A fitted model's guesses for materials that may not exist (not simulated directly)

Nb₁₄Cu₂C₈Se₁₇ in #165
functional: ML-r2SCAN+rVV10
bulk modulus: 68 GPa

LaScO3/La0.5Bi0.5GaO3 on Ba0.5Pb0.5TiO3(001)
functional: an ML model of a dielectric-dependent hybrid + spin-orbit coupling
remark: this method failed a lab check
conduction-band edge of La₀.₅Bi₀.₅GaO₃ above that of LaScO₃: -1.5 eV